Estimated by a model fitted to DFT

monoclinic HfO2, extra, interstitial copper atom next to an extra, interstitial hydrogen atom / ML-HSE06 / pair binding energy at total charge -2: 0.15 eV
4H-CSi, complex of interstitial vanadium and a Sc dopant on a Si site / ML-estimated HSE06 hybrid DFT (remark: shallow levels aren't counted) / E(2+/1+) - E<sub>VBM</sub>: 1.04 eV
monoclinic ZrO2, substitutional sodium on the zirconium sublattice beside a Lu_Zr substitution / estimated HSE06 / reaction energy gain for Lu_Zr(-1) + Na_Zr(-1) → Lu_Zr–Na_Zr(-2): 0.17 eV
diamond, substitutional Lu on the C sublattice beside a Cl_C substitution / estimated HSE06 / fixed-charge binding energy (q = -1): 2.78 eV
diamond cubic Si (Fd-3m), 1NN complex of Pd at a site normally held by Si with the Li_i defect / ML-HSE06 (remark: shallow levels aren't counted) / ε(+1/0) − E_V: 0.49 eV